Compound  Space group  Functional  Modulus of elasticity in tension [GPa]
AuPdNiZr2Ca6  Amm2, no. 38  ML-r2SCAN  49
Zr2Ti2N3  C2/m  ML-r2SCAN  324
Sn4Co8CaSr  I4/mcm, no. 140  ML-r2SCAN  103
In6V6Zr  P6/mmm, no. 191  ML-r2SCAN  167
Tc3La2Ge  Cmmm, no. 65  ML-r2SCAN  77
VNb5C6  C2/m  ML-r2SCAN  519
Hf5Pb3F8  P-3m1, no. 164  ML-r2SCAN  67
Mg3LuGdCa3O8  C2/m, no. 12  ML-r2SCAN  213